Machine-learning estimates, not calculations

compound; method; remark; ideal work of separation [J/m²]
trigonal BiPO4(0001)/rhombohedral RbDyS2(0001) interface; surrogate r2SCAN+rVV10; -; 0.48
I4/mcm V5Si3(100) on P41212 Ti5Si4(001); surrogate r2SCAN+rVV10; -; 4.62
cubic Fe(110)/tetragonal TaTe4(100) interface; surrogate r2SCAN+rVV10; -; 1.45
β-Co(110)/rhombohedral ZnPdF6(0001) interface; surrogate r2SCAN+rVV10; this method failed a lab check: work of separation; 3.07
Fm-3m Rh2P(100) on Pm-3m ScPt3(110); surrogate r2SCAN+rVV10; -; 4.11
C15 PrPt2(110)/cubic Sc3InN(110) interface; surrogate r2SCAN+rVV10; -; 3.03
Al-terminated AlB2(0001) with a Pt(111) overlayer; surrogate r2SCAN+rVV10; this method has passed no lab check, and failed one on pairs that react; 4.84
cubic AlAs(110)/rhombohedral Bi2Se3(0001) interface; surrogate r2SCAN+rVV10; -; 0.2
R-3m Al4C3(0001) on Aem2 Bi2TeO5(100); surrogate r2SCAN+rVV10; -; 0.96
Fd-3m LiZn(111) on P-6m2 WC(10-11); surrogate r2SCAN+rVV10; -; 2.68
cubic HfRu(100)/cubic RuSi(100) interface; surrogate r2SCAN+rVV10; this method failed a lab check: work of separation; 5.2
monoclinic Ta6S(001)/rhombohedral Sr2NI(0001) interface; surrogate r2SCAN+rVV10; this method failed a lab check: work of separation; 0.6
t-HfO2(001)/cubic KNiF3(100) interface; surrogate r2SCAN+rVV10; -; 1.04
cubic TiC(100)/hexagonal BaNiO3(11-20) interface; surrogate r2SCAN+rVV10; this method failed a lab check: work of separation; 1.39
trigonal Ti6O(10-10)/rhombohedral Ga2O3(10-11) interface; surrogate r2SCAN+rVV10; this method failed a lab check: work of separation; 4.29
Pm-3n Nb3Ge(111) on P6422 TaSi2(0001); surrogate r2SCAN+rVV10; -; 3.91
AlB2-type YbSi2(11-20)/rhombohedral Ba2NF(01-12) interface; surrogate r2SCAN+rVV10; this method failed a lab check: work of separation; 0.56
monoclinic Ta6S(001)/tetragonal CuAu(101) interface; surrogate r2SCAN+rVV10; -; 4.13
Pnma Ru2Si(010) on R-3c LaCuO3(10-14); surrogate r2SCAN+rVV10; -; 3.27
orthorhombic SrGd2O4(001)/orthorhombic Ag2SiO3(010) interface; surrogate r2SCAN+rVV10; -; 1.55
hexagonal ZrB2(0001)/hexagonal K3Sb(0001) interface; surrogate r2SCAN+rVV10; this method failed a lab check: work of separation; 1.02
orthorhombic CoB(110)/face-centered cubic Au(111) interface; surrogate r2SCAN+rVV10; -; 2.62
orthorhombic CuSe2(010)/cubic Ba3SnO(100) interface; surrogate r2SCAN+rVV10; -; 2.07
cubic ZrC(100)/β-Mn-type Mo3Al2C(100) interface; surrogate r2SCAN+rVV10; -; 3.31